ML estimates for real and hypothetical materials.

[ML-r²SCAN+rVV10 with HSE06 band edges] inverse spinel NiIn2S4 (space group Imma), indium antisite on the sulfur site (In_S), at the allowed chemical potentials that minimize its formation energy (remark: further charges may be stable): defect formation energy E^f for a mid-gap Fermi level = 1.79 eV
[ML-r²SCAN+rVV10 with HSE06 band edges] W (110) on top of LaScO3 (100): Schottky barrier Φ_n = 1.74 eV
[ML-r²SCAN+U and HSE06] CrSnF4 (space group C2/c): static relative permittivity = 15.5
[ML-DFT (r2SCAN)] HfAs2O7 (space group C2/c) (remark: without LO-TO splitting): top zone-centre optical mode = 1018 cm-1